Estimates, from a fitted model

For each compound: ML-estimated melting temperature [K]; ML-estimated Young's modulus [GPa]
NdCs3F6 1178, 28.6
SrSb3 1024, 48.5
Hf2B 2427, 245
Sn2KI5 617, 18.8
ytterbium disilicide (YbSi2) 1574, 127
Bi2Pd3SSe 936, 47.3
W16La9F3 1906, 123
HHoS2 1188, 63
NbH5 481, 58
diyttrium triselenide (Y2Se3) (Ia-3) 1912, 69
Cs2SiSb2S6 871, 22.7
I4/mmm Au2Si 981, 89
C2/m Ag2ZrS3 1224, 49.5
TlGe2Cl11 354, 12.8
FeAl3K8Li3F23 1041, 71
In2Tm3S2 1743, 104
Fm-3c YAl3H12 718, 63
In0.7728Al0.0672S 1085, 46.8
BI 700, 29.8
CoRbP2S6 909, 27.6
palladium dinitride (PdN2) 1071, 191
Al2MnSe3S 1450, 53
Ag2YGe2BO8 1300, 96
Rb3GdBr6 977, 17.2
Ti0.6Mn2.4 1485, 191
Cd2EuN2 1437, 134
Hg2Tl3Al7P6Se26 926, 32.0
Bi4S9 925, 45.7
BBrO 446, 20.4
K3BiBr6 771, 16.7
I-42m Sr7Ni16 1207, 80
indium trichloride (InCl3) 681, 20.0